| Compound | Space group | System | Method | Scalar surface stress ½ Tr f (positive if tensile) [N/m] |
|---|---|---|---|---|
| cubic MnAuAs(100) surface | No. 216 | - | ML-r2SCAN | 0.39 |
| tetragonal AgCd2FeO4(101) surface | No. 121 | - | ML-r2SCAN | -0.31 |
| monoclinic Zn2FeCuNi2F12(010) surface | No. 5 | - | ML-r²SCAN+U | 0.94 |
| Y8Rh5C12 | C2/m | (110) surface | ML-r2SCAN | 0.82 |